A fitted model's guesses for known or invented materials (not simulated directly)

## Ba₃CaZn₃ (space group Cmcm), neutral Ca vacancy, calcium-rich environment
ML-r2SCAN meta-GGA results
defect formation energy: 1.00 eV